Machine-learning estimates, not calculations

| Compound | Method | Remark | Work of separation [J/m²] |
|---|---|---|---|
| Co$_2$AlSi$_2$(0001) covered by Nb$_3$Si$_2$(110) | ML-r2SCAN+rVV10 | - | 4.09 |
| Ca$_2$Si(001) covered by Hf$_3$Te$_2$(001) | ML-r2SCAN+rVV10 | this method failed a lab check: work of separation | 0.71 |
| Fm-3m Ni(111) on Pnma Sr2Si(001) | ML-r2SCAN+rVV10 | this method failed a lab check: work of separation | 2.17 |
| NbPd$_3$(112) covered by NbB$_2$(0001) | ML-r2SCAN+rVV10 | - | 4.63 |